ML estimates for possibly hypothetical materials:

ML-r2SCAN run on Ta2Ni (space group C2/m) finished: K_0 = 226 GPa
ML-r²SCAN+rVV10 with HSE06 band edges run on cubic Rb2Se (111)/orthorhombic ZrGeTe4 (010) heterojunction finished: hole barrier from Rb2Se into ZrGeTe4 = -0.10 eV
ML-r2SCAN run on Mg8AlIn4Ag (space group Pm) finished: K_0 = 47.5 GPa
ML-r²SCAN+rVV10 run on amorphous Zr0.68Al0.2Zn0.12O1.78 (remark: a learned potential made the glass) finished: density (d) = 5.14 g cm⁻³